# Estimates from a network trained on simulations for possibly hypothetical materials

crystal, space group, theory, remark, result
"amorphous MgSiScTiON (25.1 at.% Mg, 15.2 at.% Si, 2.2 at.% Sc, 2.2 at.% Ti, 38.6 at.% O and 16.5 at.% N)", -, an ML model of a learned potential, -, specific mass 2.95 g/cc
MgAc3, "P6_3/mmc, no. 194", ML-DFT-PBEsol, -, K0 24.7 GPa
ZrSiSe(001) (P4/nmm) on a ZrO2(101) (P4_2/nmc) substrate, -, ML-r2SCAN+rVV10, this method failed a lab check, interfacial work of separation 0.45 J m-2
TlErP2Se6, "P2_1, no. 4", ML-r2SCAN+rVV10, -, heat of formation -0.73 eV/atom